Predictions of a model fitted to DFT for possibly hypothetical materials (not calculations):

ML-r2SCAN run on Be2SiAg4GeS8 [Imm2], at 300 K finished: lattice thermal conductivity κl in the absence of isotopic disorder = 0.8 W/mK
ML-r2SCAN run on YB₁₂–Ge(110) interface finished: specific interfacial energy = 1.5 J/m²
ML-r2SCAN+rVV10 run on Fe₃Al₂Si₄(001) (Cmcm)/MoTe₂(0001) (P6₃/mmc) (remark: this method failed a lab check) finished: ideal work of separation (W_sep) = 1.1 J/m²
ML-r2SCAN run on a-Si₀.₅₇Al₀.₃₁Zr₀.₁₂O₁.₈₄₅ (remark: a learned potential made the glass) finished: formation energy per atom = -3.0 eV/atom
ML-r2SCAN+rVV10 run on monolayer phosphorene on TaN(100) finished: unrelaxed work of adhesion = 3.0 J/m²
ML-r2SCAN with HSE06 band edges run on MgHgS₂ [Pna2₁], lithium substituting for mercury, in the growth that favours it most (remark: further charges may be stable) finished: defect formation enthalpy with the Fermi energy at midgap = 0.4 eV
ML-r2SCAN with HSE06 band edges run on ScSn₂–CdTe(110) interface (remark: this method failed a lab check) finished: Schottky barrier to the conduction band = 0.0 eV
ML-HSE06 run on a-As₃₀Ga₇Ge₂₃Se₂₄Te₁₆ (remark: a learned potential made the glass) finished: estimated energy gap excluding band tails = 1.6 eV